According to ML-r²SCAN+rVV10, the (101) surface of Hg<sub>3</sub>Te<sub>2</sub>Br<sub>2</sub> [C2] has an E<sub>vac</sub> − E<sub>VBM</sub> of 6.08 eV. At the ML-r2SCAN meta-GGA level, the (310) surface of Ba<sub>2</sub>BO<sub>5</sub> [Pna2<sub>1</sub>] shows an E<sub>vac</sub> − E<sub>VBM</sub> of 4.41 eV. According to ML-r²SCAN+rVV10, the (121) surface of NdGaO3 [Pnma] (remark: 4f levels left out) has an E<sub>vac</sub> − E<sub>VBM</sub> of 6.58 eV. At the ML-r²SCAN+D4 level, the (001) surface of InS<sub>2</sub>I<sub>2</sub> [C2/m] shows an E<sub>vac</sub> − E<sub>VBM</sub> of 6.17 eV. At the ML-r2SCAN meta-GGA level, the (111) surface of VCoO<sub>4</sub> [C2/c] shows an E<sub>vac</sub> − E<sub>VBM</sub> of 7.35 eV. At the ML-r2SCAN meta-GGA level, the (100) surface of CaInGaTe4 [I-4] shows an E<sub>vac</sub> − E<sub>VBM</sub> of 5.81 eV. At the ML-r2SCAN meta-GGA level, the (001) surface of Zr<sub>2</sub>LuON<sub>3</sub> [Cmcm] shows an E<sub>vac</sub> − E<sub>VBM</sub> of 4.97 eV. According to ML-r²SCAN+rVV10, the (20-1) surface of NSe [C2/m] has an E<sub>vac</sub> − E<sub>VBM</sub> of 5.54 eV. According to ML-r2SCAN meta-GGA, the (201) surface of LiGeVO<sub>5</sub> [C2/c] has an E<sub>vac</sub> − E<sub>VBM</sub> of 7.49 eV. At the ML-r2SCAN meta-GGA level, the (210) surface of Bi2MnSnS6 [I222] shows an E<sub>vac</sub> − E<sub>VBM</sub> of 5.48 eV. At the ML-r²SCAN+rVV10 level, the (120) surface of NbVO5 [Pnma] shows an E<sub>vac</sub> − E<sub>VBM</sub> of 8.40 eV. According to ML-r2SCAN meta-GGA, the (100) surface of LiBPb2O5 [P-1] has an E<sub>vac</sub> − E<sub>VBM</sub> of 5.80 eV. At the ML-r²SCAN+rVV10 level, the (001) surface of HfY<sub>2</sub>CaSe<sub>6</sub> [Imma] shows an E<sub>vac</sub> − E<sub>VBM</sub> of 5.18 eV. At the ML-r²SCAN+U level, the (110) surface of VTiCrO<sub>6</sub> [P4<sub>2</sub>nm] shows an E<sub>vac</sub> − E<sub>VBM</sub> of 6.66 eV. According to ML-r2SCAN meta-GGA, the (20-1) surface of Sr<sub>2</sub>TlPO<sub>6</sub> [C2/m] has an E<sub>vac</sub> − E<sub>VBM</sub> of 5.13 eV. According to ML-r2SCAN meta-GGA, the (001) surface of WSc<sub>5</sub>LuN<sub>8</sub> [Immm] has an E<sub>vac</sub> − E<sub>VBM</sub> of 4.04 eV. At the ML-r²SCAN+D4 level, the (21-34) surface of Mo<sub>6</sub>HfSe<sub>14</sub>Cl<sub>12</sub> [R-3m] shows an E<sub>vac</sub> − E<sub>VBM</sub> of 5.95 eV. According to ML-r2SCAN meta-GGA, the (010) surface of Ti<sub>3</sub>Y<sub>4</sub>O<sub>12</sub> [P-1] has an E<sub>vac</sub> − E<sub>VBM</sub> of 6.29 eV. According to ML-r2SCAN meta-GGA, the (11-26) surface of Al<sub>3</sub>Tl<sub>2</sub>RbF<sub>12</sub> [R-3m] has an E<sub>vac</sub> − E<sub>VBM</sub> of 7.42 eV. According to ML-r2SCAN meta-GGA, the (001) surface of VZn<sub>2</sub>AcN<sub>4</sub> [I-42m] has an E<sub>vac</sub> − E<sub>VBM</sub> of 3.97 eV. At the ML-r²SCAN+rVV10 level, a (11-28)-oriented hexagonal LiSr₂AsS surface [P6₃/mmc, #194] shows an E<sub>vac</sub> − E<sub>VBM</sub> of 3.37 eV. According to ML-r2SCAN meta-GGA, the (011) surface of BiAg3S3 [P212121] has an E<sub>vac</sub> − E<sub>VBM</sub> of 5.48 eV. According to ML-r2SCAN meta-GGA, the (112) surface of HTaTeO<sub>6</sub> [Imma] has an E<sub>vac</sub> − E<sub>VBM</sub> of 7.18 eV. According to ML-r²SCAN+rVV10, the (102) surface of ordered CdTe<sub>0.25</sub>Se<sub>0.75</sub> [I-42m] has an E<sub>vac</sub> − E<sub>VBM</sub> of 5.84 eV. At the ML-r2SCAN meta-GGA level, the (001) surface of Al<sub>2</sub>MgO<sub>4</sub> [Pnma] shows an E<sub>vac</sub> − E<sub>VBM</sub> of 7.17 eV. According to ML-r2SCAN meta-GGA, the (100) surface of Sc<sub>2</sub>CdSe<sub>4</sub> [I-4] has an E<sub>vac</sub> − E<sub>VBM</sub> of 6.32 eV. According to ML-r²SCAN+U+rVV10, the (112) surface of Ni<sub>5</sub>Cu<sub>2</sub>O<sub>8</sub> [P4/mnc] has an E<sub>vac</sub> − E<sub>VBM</sub> of 5.68 eV. According to ML-r2SCAN meta-GGA, the (31-1) surface of Ce<sub>3</sub>As<sub>2</sub>N<sub>2</sub> [C2/m] has an E<sub>vac</sub> − E<sub>VBM</sub> of 4.01 eV. According to ML-r2SCAN meta-GGA, the (100) surface of NaAlO2 [P41212] has an E<sub>vac</sub> − E<sub>VBM</sub> of 5.02 eV. According to ML-r²SCAN+rVV10, the (100) surface of ordered CdGeAs<sub>1.5</sub>P<sub>0.5</sub> [C2] has an E<sub>vac</sub> − E<sub>VBM</sub> of 5.21 eV. At the ML-r2SCAN meta-GGA level, the (110) surface of KSi2FeO6 [I41/acd] shows an E<sub>vac</sub> − E<sub>VBM</sub> of 5.35 eV. According to ML-r²SCAN+rVV10, the (001) surface of Sr3V2S8 [Cmce] has an E<sub>vac</sub> − E<sub>VBM</sub> of 5.23 eV.